| Crystal | Space group | Theory | Estimated band-gap energy [eV] |
|---|---|---|---|
| K2InFeO4 | I-42m | ML-HSE | 3.60 |